# Neural-network predictions for known or invented materials

At the ML-r2SCAN+rVV10 level, orthorhombic AgHg2O2(BrO3) (Pnma) shows a me* of 0.9 mₑ.
At the ML-r²SCAN level, orthorhombic titanium tantalum silicide Ti2TaSi6 (C222) shows a room-temperature resistivity of 16 μΩ-cm.
At the ML-GGA-PBEsol level, tetragonal intermetallic Nb2VIn (P4/mmm) shows a room-temperature resistivity of 41 μΩ-cm.
At the ML-r2SCAN with HSE06 band edges level, an YSi/AlGaN2(0001) Schottky junction (remark: this method failed a lab check) shows a barrier height ΦBn of 0.8 eV.